Machine-learning estimates, not calculations

I4/mcm Ta2B(101) on R-3m KLaTe2(0001); ML-predicted r2SCAN+rVV10 (remark: this method failed a lab check: work of separation); work of separation 0.6 J/m2
P6_3/m Nb3S4(10-10)/Im-3m sodium(110); ML-predicted r2SCAN+rVV10; work of separation 1.2 J/m2
P3_121 barium zincate (10-10)/Fm-3m silver bromide (111); ML-predicted r2SCAN+rVV10; work of separation 0.9 J/m2
Cmcm hafnium digermanide (010)/R-3m NaTlO2(10-14); ML-predicted r2SCAN+rVV10 (remark: this method failed a lab check: work of separation); work of separation 3 J/m2
Amm2 barium titanate (100)/Fm-3m lead sulfide (100); ML-predicted r2SCAN+rVV10; work of separation 1.4 J/m2
P4/mmm MnIr(101)/Fm-3m copper(100); ML-predicted r2SCAN+rVV10; work of separation 3.5 J/m2
Pm-3m ScPt3(110)/Fm-3m yttrium phosphide (100); ML-predicted r2SCAN+rVV10; work of separation 2.7 J/m2
F-43m indium arsenide (111)A/P-3m1 CaMg2Bi2(0001); ML-predicted r2SCAN+rVV10; work of separation 0.7 J/m2
Hf(0001) on BaF2(111) (fluorite structure); ML-predicted r2SCAN+rVV10 (remark: this method failed a lab check: a work of adhesion's change between two substrates); work of separation 0.8 J/m2
P6_3/mmc Ta2GaC(0001)/P4_2/mnm zinc fluoride (101); ML-predicted r2SCAN+rVV10 (remark: this method failed a lab check: work of separation); work of separation 1.8 J/m2
Fm-3m PtSn2(110)/C2/c gadolinium niobate (110); ML-predicted r2SCAN+rVV10 (remark: this method failed a lab check: work of separation); work of separation 0.6 J/m2
P2_1/m tantalum trisulfide (10-1)/C2/m lutetium pyrosilicate (110); ML-predicted r2SCAN+rVV10 (remark: this method failed a lab check: work of separation); work of separation 0.4 J/m2
P4_2/mnm V8N(100)/P6_3/mmc Zr3Al3C5(0001); ML-predicted r2SCAN+rVV10; work of separation 3.6 J/m2
Fm-3m lead sulfide (110)/R-3m sodium yttrium sulfide (10-14); ML-predicted r2SCAN+rVV10; work of separation 0.6 J/m2
P-3m1 titanium diselenide (0001)/P6_3/mmc terbium(0001); ML-predicted r2SCAN+rVV10; work of separation 2.6 J/m2
R-3m Pt2Te3(0001)/Fd-3m iron(II,III) oxide (111); ML-predicted r2SCAN+rVV10; work of separation 0.8 J/m2
Fm-3m HfC(100) on Pmmn RuB2(001); ML-predicted r2SCAN+rVV10; work of separation 2.5 J/m2
Pm-3m ScPd3(100)/R-3m PdCoO2(0001); ML-predicted r2SCAN+rVV10; work of separation 4.5 J/m2
P4/mbm Ta3B2(100) on Fd-3m C(111); ML-predicted r2SCAN+rVV10 (remark: this method failed a lab check: work of separation); work of separation 5.4 J/m2
P6_3/mmc hafnium(0001)/R32 nickel subsulfide (10-11); ML-predicted r2SCAN+rVV10; work of separation 3.7 J/m2
Im-3m W(100) on Pnma CoB(110); ML-predicted r2SCAN+rVV10; work of separation 5.7 J/m2
Pm-3m ruthenium aluminide (110)/Pm-3m SrMg(110); ML-predicted r2SCAN+rVV10; work of separation 2.4 J/m2
I4/mmm OsAl2(001)/Fd-3m gadolinium titanate (100); ML-predicted r2SCAN+rVV10; work of separation 1.7 J/m2
Cmcm Nb2B3(010) on F-43m AlSb(110); ML-predicted r2SCAN+rVV10 (remark: this method failed a lab check: work of separation); work of separation 2.7 J/m2